# Machine-learning estimates for known or invented materials (not calculations)

Within ML-r2SCAN+rVV10 with HSE06 band edges, a V_Si center in SiAs2 (Pbam) (remark: further charges may be stable) is found to have an acceptor level (0/1-) above E_v of 0.7 eV.
A Nb_B center in schiavinatoite (BNbO4) was studied in ML-r2SCAN with HSE06 band edges (remark: further charges may be stable), where its acceptor level (0/1-) above E_v equals 4.0 eV.
A Gd_Y center in Y2Ba3O6 (Cmce) was studied in ML-HSE06 hybrid DFT (remark: further charges may be stable; 4f levels left out), where its acceptor level (0/1-) above E_v equals 4.4 eV.
An As_S center in TaS3 (P2_1/c) was studied in ML-DD-RSH-CAM (remark: further charges may be stable), where its acceptor level (0/1-) above E_v equals 0.9 eV.
A V_Pd center in PdY2CaO6 (P2_1/c) was studied in ML-HSE06 hybrid DFT (remark: further charges may be stable), where its acceptor level (0/1-) above E_v equals 1.1 eV.
Within ML-HSE06 hybrid DFT, a V_Au center in AuBiS2 (R-3m) (remark: further charges may be stable) is found to have an acceptor level (0/1-) above E_v of 0.1 eV.
A N_S center in Cu2SrGeS4 (P3_221) was studied in ML-HSE06 hybrid DFT (remark: further charges may be stable), where its acceptor level (0/1-) above E_v equals 0.6 eV.
A Ti_Mo center in MoAl2O6 (P4_2/mnm) was studied in ML-HSE06 hybrid DFT (remark: further charges may be stable), where its acceptor level (0/1-) above E_v equals 0.3 eV.
Li on Hg's site in MgHgZn2Se4 (I-42m) was studied in ML-HSE06 hybrid DFT (remark: further charges may be stable), where its acceptor level (0/1-) above E_v equals 0.1 eV.
Within ML-r2SCAN with HSE06 band edges, In on Al's site in BaAl2(P2O7)2 (P-1) (remark: further charges may be stable) is found to have an acceptor level (0/1-) above E_v of 6.3 eV.
Within ML-r2SCAN with HSE06 band edges, B vacancy in CaFeO(BO3) (Ccc2) (remark: further charges may be stable) is found to have an acceptor level (0/1-) above E_v of 2.2 eV.
Within ML-r2SCAN with HSE06 band edges, a V_P center in Be2Si2N3P (C2) (remark: further charges may be stable) is found to have an acceptor level (0/1-) above E_v of 3.1 eV.
A Ni_S center in SnAg2GeS4 (Pmn2_1) was studied in ML-DD-RSH-CAM (remark: further charges may be stable), where its acceptor level (0/1-) above E_v equals 1.6 eV.
Within ML-HSE06 hybrid DFT, a Ti_Al center in AlAs (F-43m) (remark: further charges may be stable) is found to have an acceptor level (0/1-) above E_v of 1.7 eV.
Within ML-HSE06 hybrid DFT, a Li_Mg center in Al2MgO4 (Fd-3m) (remark: further charges may be stable) is found to have an acceptor level (0/1-) above E_v of 1.0 eV.
Within ML-HSE06 hybrid DFT, a Mg_Sc center in Sr2CaSc2O6 (C2/m) (remark: further charges may be stable) is found to have an acceptor level (0/1-) above E_v of 0.7 eV.